Estimates from a network trained on simulations for materials that may not exist.

crystal	space group	functional	figure of merit ρλ along the optimal transport axis [×10⁻¹⁶ Ω m²]
Sr7HfAl14SiIr16	P4/nmm	ML-r2SCAN	18.9